Surrogate-model predictions

ML-estimated HSE gives a copper–calcium defect pair (Cu$_{Hf}$–Ca$_{Hf}$) in monoclinic hafnium dioxide (space group P2$_1$/c) a pairing energy (> 0 is attractive) for (Ca$_{Hf}$–Cu$_{Hf}$)$^{-1}$ formed from Ca$_{Hf}^{0}$ + Cu$_{Hf}^{-1}$ of 1.28 eV. ML-HSE gives diffusion of interstitial manganese in aluminium nitride (space group P6$_3$mc) (wurtzite, charge state 0) a migration barrier of 1.07 eV.